Throughout this document, values are a machine-learned model's estimates of what the named functional would produce, not calculations or measurements. Some random noise has been added.

[ML-DFT-r2SCAN] The interfacial work of separation for Tl(0001) deposited over a sheet density of 1.1e15 titanium atoms per cm² on TaN-ended ε-TaN-type TaN(11-21) (remark: not checked against measurements) is about 1.9 J m-2.
What does ML-r²SCAN+rVV10 give for the film-substrate work of separation (including relaxation, with the impurity remaining on the surface where it is more stable) of Cd(0001) on V-ended VB$_2$(0001) with 0.43 ML of zirconium trapped beneath the film (remark: this method has passed no lab check, and failed one on pairs that react)? 2.58 J m-2.
The film-substrate work of separation (including relaxation, with the impurity remaining on the surface where it is more stable) that ML-r²SCAN+rVV10 assigns to an overlayer of K(110) on MoC(10-11) with nitrogen impurities at 9.1e14 cm⁻² at the buried interface (remark: this method has passed no lab check, and failed one on pairs that react) is about 1.81 J m-2.
According to ML-DFT-r2SCAN, the relaxed work of separation (cost per unit area of detaching the film, with the impurity on the more favourable face) for B-ended HfB$_2$(0001) coated with Al(111), with fluorine at a coverage of 0.44 ML at the boundary (remark: not checked against measurements) equals 2.31 J m-2.
Density functional theory with ML-r²SCAN+rVV10 puts the relaxed separation work for Bi(0001) bonded to Ti-ended TiB$_2$(0001) with carbon at a coverage of 2.14 ML in between (remark: this method has passed no lab check, and failed one on pairs that react) at 0.7 J m-2.
Based on ML-DFT-r2SCAN, the relaxed work of separation (cost per unit area of detaching the film, with the impurity on the more favourable face) for B-ended ZrB$_2$(0001) covered first with 1.57 ML of zirconium and then with Bi(0001) (remark: not checked against measurements) is estimated at 2.2 J m-2.
With exchange and correlation described by ML-DFT-r2SCAN, the impurity-modified work of separation for a layer of Co(0001) on a substrate of LiF(001) with 3/4 ML of sulfur sandwiched between them (remark: not checked against measurements) is about 0.0 J m-2.
For the Na(110)/Sc$_2$O$_3$(110) interface with 1.2e15 sulfur atoms per square centimetre (remark: this method failed a lab check: a work of adhesion's change between two substrates), we find the ML-r²SCAN+rVV10 interfacial work of separation (both surfaces relaxed, impurity retained by the one that binds it more strongly) to be 0.4 J m-2.
The value we adopt for the ML-r²SCAN+rVV10 impurity-modified work of separation of Sb(0001) in contact with NiGe(011) across an interface containing aluminum impurities at 8.4e14 cm⁻² (remark: this method has passed no lab check, and failed one on pairs that react) is 0.8 J m-2.
Within the ML-r²SCAN+rVV10 approximation, the relaxed work of separation (impurity left on the energetically preferred surface) for CuAu(101)/Zr-ended ZrB$_2$(0001) with nitrogen at 9.0 atoms per nm² between film and substrate (remark: this method has passed no lab check, and failed one on pairs that react) takes the value about 1.69 J m-2.
What does ML-DFT-r2SCAN give for the relaxed work of separation (cost per unit area of detaching the film, with the impurity on the more favourable face) of Ta(110) bonded to TiN(110) with 1.2e15 boron atoms per square centimetre in between (remark: not checked against measurements)? 3.53 J m-2.
We consider the interface between Ag(111) and α-cristobalite-type SiO$_2$(001) containing oxygen at a coverage of 0.95 ML (remark: not checked against measurements), for which the ML-DFT-r2SCAN relaxed separation energy per unit area is about 1.86 J m-2.
Modelling the Bi(0001)/N-ended tungsten carbide-type TaN(10-12) interface with 12.7 atoms of sulfur per square nanometre (remark: this method has passed no lab check, and failed one on pairs that react) with ML-r²SCAN+rVV10, one finds that the relaxed separation work is 0.26 J m-2.
Q: What is the ML-r²SCAN+rVV10 relaxed work of separation (cost per unit area of detaching the film, with the impurity on the more favourable face) for the interface between Os(0001) and RuSi(110) containing a sheet density of 9.6e14 sulfur atoms per cm² (remark: this method has passed no lab check, and failed one on pairs that react)? A: 1.0 J m-2.
